Approximate values from a learned model (not simulated directly)

| Compound | Symmetry | System | Method | Remark | Result |
|---|---|---|---|---|---|
| Be₁₀Si₃O₁₆ | Pmn2₁ | - | ML-DFT (r2SCAN) | - | electronic permittivity by r2SCAN 2.82 |
| a-Te₄₅Si₃₄Ag₂₁ | - | - | ML-r2SCAN with HSE06's shift | a learned potential made the glass; this method failed a lab check | predicted Tauc gap 0.63 eV |
| Pt₃Sn (111)/CuAlO₂ (01−12) (delafossite structure) stack | - | - | ML-r2SCAN+rVV10 | this method failed a lab check | work of separation 1.11 J/m² |
| V₃Sc/HfSiO₄ interface | - | - | ML-DFT (r2SCAN) | a learned potential made the glass | unrelaxed work of separation 2.91 J/m² |
| 1L PdSe₂/Ir (100) interface | - | - | ML-r2SCAN+rVV10 | - | unrelaxed work of separation 3.36 J/m² |
| LiGeTe₂ | P-1 | Li–Ge exchange defect, charge: 0 | ML-r2SCAN+rVV10 | - | energy to exchange two nearby atoms 1.20 eV |
| a-Ga₂O₃-SiO₂-ZnO-WO₃ (25.8 mol% Ga₂O₃, 21.4 mol% ZnO and 10.1 mol% WO₃, balance SiO₂) | - | - | ML-r2SCAN+rVV10 | a learned potential made the glass | Young's modulus 71 GPa |
| (0 1 0)-oriented IrN₂O₇ surface | Cm | - | ML-r2SCAN+rVV10 | - | surface energy 0.26 J/m2 |